However they are worded, all statements below give machine-learned estimates of the named method's results, not calculations or measurements. Some random noise has been added.

Our estimated HSE06 estimate of the binding energy (cost of moving the two defects far apart, all species neutral) for substitutional S on the O site and a single Hf vacancy in adjacent positions in the monoclinic HfO2 lattice is 5.0 eV.
Estimated r2SCAN segregation energy (dopant energy at the best interface site minus that inside the semiconductor) for interstitial Fe located at the Si(111)/Au3Zn boundary (remark: an idealized interface): about -1.2 eV.
If you need the sequential binding energy (energy with which the preformed neutral cluster holds one further neutral interstitial) for the Co interstitial added to the Zn4V cluster in silicon, estimated HSE06 gives 1.81 eV.
The entry for Ag(001)/Si-ended V3Si(111) (A15 structure) with C at a dose of 3.5e14 cm^-2 between film and substrate (remark: not checked against measurements) records the estimated r2SCAN work of separation (relaxed, with the impurity staying on whichever surface gives the lower energy) as 1.65 J/m².
